All results below come from a machine-learned surrogate that estimates what the named method would give; none is a calculation or measurement. Some random noise has been added.

For Pt at an interstitial site next to the Cr_i defect in Si2N2O, we find the estimated HSE06 pair binding energy (neutral charge states, negative if unbound) to be 2.4 eV.
Going by estimated HSE06, the neutral-state binding energy for interstitial O immediately neighbouring substitutional La on the Hf site in monoclinic HfO2 should be 1.14 eV.
When a complex of the As_O substitutional defect and Ge substituting for Be at nearest-neighbour separation in wurtzite BeO is treated with estimated HSE06, the neutral-pair binding energy (positive when the pair is more stable than its separate neutral parts) is 5.61 eV.
As for a single O vacancy with the Ag interstitial as its nearest neighbour in LaAlO3 (R-3c), the binding energy (separated minus paired, all defects neutral) with estimated HSE06 comes out at 3.67 eV.
The short answer is that the estimated HSE06 binding energy for a defect pair in crystalline InGaZnO4, with Ga and Zn ordered in rows with N on the O sublattice next to Sn on the In sublattice (remark: all defects neutral) is 2.12 eV.
As for Se on the Mo sublattice directly beside one O atom adsorbed on the sheet in monolayer MoTe2 (remark: all defects neutral), the pairwise binding energy with estimated HSE06 comes out at about 0.44 eV.
Checked the estimated HSE06 pair binding energy for the H_O substitutional defect directly beside the Hf interstitial in GeO2 (P3121) (remark: all defects neutral) and got 1.4 eV.
For the first-neighbour pair formed by Au at a site normally held by Mo and the Nb interstitial in bulk 2H-MoS2, estimated HSE06 gives the pair binding energy (energy of the isolated neutral defects minus that of the neutral pair) as about 4.8 eV.
The table lists the estimated HSE06 defect-pair binding energy (all species neutral, positive for attraction) for a single O vacancy and a single Li atom replacing Hf in adjacent positions in the HfZrO4 lattice as 7.2 eV.
Estimated neutral complex binding energy for Ga substituting for Al and Sr on the Al sublattice on neighbouring sites in LaAlO3 (R-3c) (estimated HSE06): 0.5 eV.
With exchange and correlation described by estimated HSE06, the pair binding energy (energy of the isolated neutral defects minus that of the neutral pair) for crystalline InGaZnO4, with Ga and Zn ordered in rows containing substitutional Sc on the Zn site and a single W interstitial as nearest neighbours is -0.26 eV.
For reference, the estimated HSE06 defect binding energy (pair and separate parts all uncharged, positive means bound) for the first-neighbour pair formed by the As_Mo substitutional defect and a single Mo vacancy in monolayer MoS2 is about 1.30 eV.
We consider Ca on the Ge sublattice and a single Zr interstitial in adjacent positions in the quartz-type GeO2 lattice, for which the estimated HSE06 pair binding energy (neutral charge states, negative if unbound) is about 7.9 eV.
